Estimates, from a fitted model

For each compound: ML-estimated Debye characteristic temperature [K]; ML-estimated room-temperature thermal conductivity [W/(cm K)]; ML-estimated volume per atom V₀ [Å³]; ML-estimated nanoindentation hardness [GPa]
Ti₀.₀₅La₀.₉₅ | 140, 0.073, 36.4, 0.53
ReBaGe₃ | 230, 0.0414, 22.3, 5.4
Pb₂Ag₅F₆ | 160, 0.0070, 16.54, 1.26
CoLu | 280, 0.366, 17.85, 3.43
Ge₃W₂ | 430, 0.142, 15.22, 6.9
La₀.₁₅Sc₈.₈₅Te₂ | 310, 0.0477, 24.2, 2.40
Cu₂AlHf | 310, 0.410, 14.70, 4.80
CdS0.75Te0.25 | 190, 0.0338, 26.9, 1.12
Ge₀.₄LaNi₂P₁.₆ (I4/mmm) | 400, 0.127, 15.85, 6.6
SnAs₀.₈Sb₀.₂ | 220, 0.216, 25.1, 1.42
LaSi₂Mn₃ (P6/mmm) | 420, 0.0372, 16.86, 7.8
Ga₁₄Pt₃ | 290, 0.224, 17.14, 4.10
SbS | 200, 0.0144, 25.5, 1.00
Au₀.₂₁Pd₀.₇₉Te₂ | 200, 0.129, 24.5, 1.86
OsLiCl₅ | 170, 0.0143, 23.3, 1.38
LuY₃BaP₂O₁₂ | 450, 0.0197, 13.10, 7.3
WVTiTa | 310, 0.259, 16.22, 5.5
TlI0.25Ag0.75 | 110, 0.170, 25.7, 0.66
Pb₀.₉Sn₀.₀₃Se₀.₉₇O₀.₁ | 160, 0.0084, 27.9, 0.60
Au₂Pd₂Sn | 190, 0.388, 16.78, 3.15
Be₂BaSb₂ | 280, 0.0388, 24.3, 3.19
CaCoFeP2 | 390, 0.109, 14.79, 6.2
TmPt4Bi12 (Im-3) | 140, 0.0431, 27.4, 2.15
Nb₃SeI₇ | 150, 0.0108, 31.1, 2.00
Re0.73Mo0.27 | 360, 0.230, 14.95, 7.4
Sc10Yb2Fe4GaIn8 | 290, 0.0192, 20.8, 4.53
Si₃Ru₅ | 430, 0.088, 13.05, 10.5
CsBHO2F3 | 200, 0.0105, 15.31, 1.49
NiNbO | 430, 0.138, 11.70, 9.7
F2 | 160, 0.0233, 15.15, 0.52
Rb₀.₈₅Cs₀.₁₅F | 220, 0.0106, 23.3, 0.419
Co₂Sn₉Ce | 240, 0.099, 22.8, 2.80